Compound, Symmetry, Functional, Interband ε2 (1 eV)
Mg4PdZn5, P3, ML-r2SCAN meta-GGA, 63
Ca7La7Co2H36, P4/mmm, ML-r2SCAN meta-GGA, 2.49
tetragonal ScNbSnMo7W2, "P4/mmm, #123", ML-r2SCAN meta-GGA, 51.0
triclinic La2Nb3Fe8Ge27, "P-1, #2", ML-r2SCAN meta-GGA, 27.6
ScTe2S, Cmcm, ML-r2SCAN+rVV10, 10.5
tetragonal MnMg3Cd4, "I4/mmm, #139", ML-r2SCAN meta-GGA, 48.0
KRh2Sb2, I4/mmm, ML-r2SCAN meta-GGA, 15.4
tetragonal Hf2Rh2Pt, "P4/mbm, #127", ML-r2SCAN meta-GGA, 40.1
orthorhombic In8Fe6Cu5Ag2, "Cmmm, #65", ML-r2SCAN meta-GGA, 39.3
orthorhombic Sc2Cu4Ir5, "Fmmm, #69", ML-r2SCAN meta-GGA, 54.6
orthorhombic Y3Cd3Ag2Sn, "Amm2, #38", ML-r2SCAN meta-GGA, 29.9
Zr4Fe4PdRhAu4, R-3m, ML-r2SCAN meta-GGA, 40.0
Ca8YZnH14Ru7S7, P21/c, ML-r2SCAN meta-GGA, 7.0
cubic YRh2In, "Fm-3m, #225", ML-r2SCAN meta-GGA, 45.2
tetragonal MgAg5Ge, "P4/mmm, #123", ML-r2SCAN meta-GGA, 24.6
W4CoGe, Pmmm, ML-r2SCAN meta-GGA, 42.9
tetragonal SrCoC, "P4/nmm, #129", ML-r2SCAN+rVV10, 19.0
tetragonal ZnIr3, "I4/mmm, #139", ML-r2SCAN meta-GGA, 59
cubic Y6Ga2HN, "Fm-3m, #225", ML-r2SCAN meta-GGA, 9.4
tetragonal HfAu3Al, "I4mm, #107", ML-r2SCAN meta-GGA, 28.3
NiInTi, F-43m, ML-r2SCAN meta-GGA, 16.4
Ca2PtCu3Ga4, P-4m2, ML-r2SCAN meta-GGA, 38.9
trigonal AgRh2Fe2Al2, "P-31m, #162", ML-r2SCAN meta-GGA, 28.4
tetragonal SmMn2Ga2, "I4/mmm, #139", ML-r2SCAN meta-GGA, 25.9